# Predictions of a model fitted to DFT for materials that may not exist (not calculations)

Compound & Functional & Electron barrier height [eV] \\
\hline
CuPd (110)/AlF$_3$ (11$\bar{2}$0) & ML-r2SCAN+rVV10 with HSE06 band edges & 1.88 \\
Bi (0001)/MgAl$_2$O$_4$ (001) & ML-r2SCAN+rVV10 with HSE06 band edges & 3.47 \\
Fe (110)/PbF$_2$ (110) & ML-r2SCAN+rVV10 with HSE06 band edges & 2.22 \\
Pd(111) on BiOCl(001) (matlockite structure) & ML-r2SCAN+rVV10 with HSE06 band edges & 0.20 \\
Cu (111)/CaMoO$_4$ (001) & ML-r2SCAN+rVV10 with HSE06 band edges & 0.60 \\
Ti (0001)/SrO-terminated SrTiO$_3$ (001) & ML-r2SCAN+rVV10 with HSE06 band edges & 0.01 \\
CuPd (110)/PbF$_2$ (111) & ML-r2SCAN+rVV10 with HSE06 band edges & 2.65 \\
CuZn (110)/rutile-structured GeO$_2$ (101) & ML-r2SCAN+rVV10 with HSE06 band edges & 0.61 \\
Ce(111) on AlF3(10−10) (rhombohedral trifluoride structure) & ML-r2SCAN+rVV10 with HSE06 band edges & 2.62 \\
Pd (001)/ZnF$_2$ (100) & ML-r2SCAN+rVV10 with HSE06 band edges & 1.88 \\
Sb (0001)/Sr-terminated SrZrO$_3$ (010) & ML-r2SCAN+rVV10 with HSE06 band edges & 3.30 \\
Pd (111)/tetragonal zirconia-structured HfO$_2$ (001) & ML-r2SCAN+rVV10 with HSE06 band edges & 2.37 \\
Na (110)/Si-terminated La$_2$SiO$_5$ (010) & ML-r2SCAN+rVV10 with HSE06 band edges & 1.09 \\
Sn(100) on LaAlO3(11−20) (rhombohedral perovskite structure) & ML-r2SCAN+rVV10 with HSE06 band edges & 1.37 \\
CoAl (110)/SnO2-terminated BaSnO$_3$ (001) & ML-r2SCAN+rVV10 with HSE06 band edges & -0.33 \\
Ga (010)/CaMoO$_4$ (112) & ML-r2SCAN+rVV10 with HSE06 band edges & 0.63 \\
Zn (0001)/Al$_2$SiO$_5$ (101) & ML-r2SCAN+rVV10 with HSE06 band edges & 2.52 \\
CuZn (110)/BeO (10$\bar{1}$0) & ML-r2SCAN+rVV10 with HSE06 band edges & 5.27 \\
Cr (110)/Al$_2$SiO$_5$ (001) & ML-r2SCAN+rVV10 with HSE06 band edges & 3.20 \\
K(110) on BaSO4(100) (baryte structure) & ML-r2SCAN+rVV10 with HSE06 band edges & 1.65 \\
CoAl (110)/YPO$_4$ (100) & ML-r2SCAN+rVV10 with HSE06 band edges & 3.53 \\
Cu$_3$Au (111)/CaWO$_4$ (112) & ML-r2SCAN+rVV10 with HSE06 band edges & 1.51 \\
Tl(0001) on NaTaO3(001) (orthorhombic perovskite structure) & ML-r2SCAN+rVV10 with HSE06 band edges & 0.10 \\
Ni (111)/Li$_2$O (111) & ML-r2SCAN+rVV10 with HSE06 band edges & 5.03 \\